Machine-learning estimates, not calculations

The Sb-Zn pair (Sb_C–Zn_C) in β-SiC was studied in ML-predicted HSE, where its E_bind (Sb_C^{•} + Zn_C′ → (Sb_C–Zn_C)^{×}, positive = bound) equals 0.68 eV.